Crystal, Symmetry, System, Method, Remark, Result
Cs2PtO2, I4/mmm, -, ML-r²SCAN+rVV10, -, atomization energy per atom 3.9 eV per atom
Ag2Se, Pnma, -, ML-r²SCAN, -, R at λ = 650 nm 37 %
CoLa4LiO8, "Cmmm, orthorhombic", -, ML-r²SCAN+U, -, valence-band separation E_v1 − E_v2 within the VBM spin channel 0.02 eV
B4CrTa2Ti, "Pmm2, orthorhombic", -, ML-r²SCAN, -, elastic stiffness constant C12 152 GPa
GeO6Pt2, "P42/mnm, tetragonal", temperature: 300 K, ML-r²SCAN, -, four-phonon percentage of the total scattering rate of heat-carrying phonons 4.0
MnO3Se(01-12) surface, "R-3c, rhombohedral", -, ML-r²SCAN+U, -, predicted band gap at the surface 3.0 eV
AsPdY, "F-43m, cubic", "As vacancy, defect formation energy minimized over growth conditions", ML-r²SCAN with HSE06 band edges, further charges may be stable, defect formation energy at the valence band maximum (q = +1) 2.4 eV
ordered Mg0.125Cd0.875Te, "F-43m, cubic", -, ML-r²SCAN+rVV10, -, average phonon frequency 109 cm^-1